Output of a DFT surrogate for known or invented materials (not simulated directly).

Q: What does ML-r2SCAN shifted to the HSE06 gap give for Bi2CdTiO6 [P1]?
A: The estimated absorption threshold measured from the band-gap energy is 0.310 eV.

Q: What does ML-r2SCAN shifted to the HSE06 gap give for Rb2(Li6TeO6)(SeO4) [P21/c]?
A: The estimated absorption threshold measured from the band-gap energy is 0.554 eV.

Q: What does ML-r2SCAN shifted to the HSE06 gap give for Rb3Ba2NpO6 [C2/m]?
A: The estimated absorption threshold measured from the band-gap energy is 0.327 eV.

Task: estimate the ML-r2SCAN shifted to the HSE06 gap result for Gd2Cr3O12 [C2/c].
Answer: estimated absorption threshold measured from the band-gap energy 0.090 eV

Task: estimate the ML-r2SCAN+rVV10 shifted to the HSE06 gap result for CsAgBaBr4 [P21/m].
Answer: estimated absorption threshold measured from the band-gap energy 0.200 eV

Task: estimate the ML-r2SCAN+U shifted to the HSE06 gap result for Fe2NiPtO6 [C2/m].
Answer: estimated absorption threshold measured from the band-gap energy 0.209 eV

Q: What does ML-r2SCAN+rVV10 shifted to the HSE06 gap give for P16H14BN6Tl [P21]?
A: The estimated absorption threshold measured from the band-gap energy is 0.099 eV.

Q: What does ML-r2SCAN+rVV10 shifted to the HSE06 gap give for C5H15FO6P2 [P-1]?
A: The estimated absorption threshold measured from the band-gap energy is 0.371 eV.

Q: What does ML-r2SCAN+rVV10 shifted to the HSE06 gap give for CsKSe3 [Cmc21]?
A: The estimated absorption threshold measured from the band-gap energy is 0.127 eV.

Task: estimate the ML-r2SCAN+U+rVV10 shifted to the HSE06 gap result for TlIn2VCl6 [P-1].
Answer: estimated absorption threshold measured from the band-gap energy 0.146 eV

Task: estimate the ML-r2SCAN shifted to the HSE06 gap result for Zn2SnGeAs4 [I-4].
Answer: estimated absorption threshold measured from the band-gap energy 0.073 eV

Task: estimate the ML-r2SCAN+rVV10 shifted to the HSE06 gap result for Ga2Po2GeTe2 [C2/m].
Answer: estimated absorption threshold measured from the band-gap energy 0.387 eV

Q: What does ML-r2SCAN shifted to the HSE06 gap give for KPaOSe2 [P4/mmm]?
A: The estimated absorption threshold measured from the band-gap energy is 0.065 eV.

Q: What does ML-r2SCAN+rVV10 shifted to the HSE06 gap give for SrSn2P2 [P63/mmc]?
A: The estimated absorption threshold measured from the band-gap energy is 0.788 eV.

Q: What does ML-r2SCAN shifted to the HSE06 gap + spin-orbit coupling give for RbSrBiBr6 [P-31c]?
A: The estimated absorption threshold measured from the band-gap energy is 0.000 eV.

Task: estimate the ML-r2SCAN+U shifted to the HSE06 gap result for Mg10Ga2Fe3O16 [Cmcm].
Answer: estimated absorption threshold measured from the band-gap energy 1.488 eV